Within ML-r2SCAN, Be₃Mg on top of a-ZrO₂ (remark: a learned potential made the glass) is found to have a W_sep (unrelaxed) of 2.65 J/m2.

a-Ni₅₉B₄₁ was studied in ML-r2SCAN (remark: a learned potential made the glass), where its mass density equals 7.56 g cm⁻³.

Ni₂MnGeO₆ in P1 was studied in ML-r²SCAN+U (remark: without LO-TO splitting), where its maximum zone-center phonon frequency (no LO-TO splitting) equals 699 cm-1.

an amorphous SiO₂–HfO₂ dielectric stack incorporating a layer of Ho–Nb–O with cation fractions of 50% Ho and 50% Nb was studied in ML-r2SCAN (remark: a learned potential made the glass; this method failed a lab check; the HfO2 is largely crystalline), where its change in threshold voltage equals -0.149 V.

the AgAu(OH)₂(231) surface in Amm2 was studied in ML-r²SCAN+rVV10, where its IP equals 5.13 eV.

Within ML-r²SCAN+rVV10 with HSE06 band edges, R-3 ZnPtF₆(01-12) grown on Pna2₁ CdP₂(100) is found to have a valence band offset ΔEv (positive if lower in CdP₂) of -2.93 eV.

Within ML-r2SCAN, Al₃Os on top of a-Al₂O₃, with 7 O/nm² at the interface (remark: a learned potential made the glass) is found to have a W_sep (unrelaxed) of 2.61 J/m2.

the Ti-terminated Ti₂AlN(0001)–Sb(0001) interface was studied in ML-r²SCAN+rVV10 (remark: this method failed a lab check), where its work of interfacial separation per unit area equals 2.17 J/m2.

Within ML-r2SCAN, CoSc3 in P42/mnm is found to have a bulk modulus K of 74 GPa.

a bilayer of YS₃ was studied in ML-r²SCAN+rVV10 (remark: this method failed a lab check), where its separation work equals 0.328 J/m2.

Within ML-r2SCAN, the (111) surface of MgCaTiSi3 in Fmmm is found to have a work function φ of 3.74 eV.

Within ML-HSE06+D3, C₂₂H₁₆N₂O₁₂ in P-1 is found to have a predicted energy band gap of 3.44 eV.

Ag₂PTi₄ in I4/mmm was studied in ML-r2SCAN, where its E_f equals -0.39 eV per atom.

the Hf₂TiNb₃(10-10) surface in P-3m1 was studied in ML-r2SCAN, where its work function φ equals 3.67 eV.

largely disordered AlTa on top of a-Al₂O₃, with 4.5 O/nm² at the interface was studied in ML-r2SCAN (remark: a learned potential made the glass; this method failed a lab check), where its effective work function of the metal on the dielectric equals 3.85 eV.

Lu₂Ir₃Sr₈Al₆ in R-3m was studied in ML-r2SCAN, where its bulk resistivity at room temperature equals 87 uOhm cm.

F-43m ZnSe(110) on P4/nmm LaCuOS(102) was studied in ML-r²SCAN+rVV10 with HSE06 band edges, where its valence band offset ΔEv (positive if lower in LaCuOS) equals -0.58 eV.

Within ML-r²SCAN+rVV10, ScSeCl in Pmmn is found to have an electron band mass of 1.41 mₑ.

Within ML-r²SCAN+rVV10, amorphous MgO/GeO₂-doped Al₂O₃ (9.3 mol% MgO and 5.6 mol% GeO₂) (remark: a learned potential made the glass) is found to have a tensile modulus of 159 GPa.

Within ML-r2SCAN, MgAgAu2Zn in P21/m is found to have a predicted energy band gap of 0.00 eV.

MgTi2NbN4 in Cmmm was studied in ML-r2SCAN, where its E_f equals -1.59 eV per atom.

Within ML-r2SCAN, NaCuSi6As6 in P2/m is found to have a bulk modulus K of 32.2 GPa.

a-B₂O₃-TiO₂-Al₂O₃ (43.6 mol% B₂O₃ and 6.8 mol% Al₂O₃, balance TiO₂) was studied in ML-r²SCAN+rVV10 (remark: a learned potential made the glass), where its formation energy per atom equals -2.82 eV per atom.

amorphous Si39Al34Sc27 oxynitride with 25% N was studied in an ML model of a learned potential, where its mass density equals 3.03 g cm⁻³.